Surrogate-model predictions.

| crystal | symmetry | system | functional | E<sub>f</sub> [eV] |
|---|---|---|---|---|
| Y3Ti2N4 | P-3m1 | neutral Ti vacancy, Ti-rich | ML-r2SCAN | 3.27 |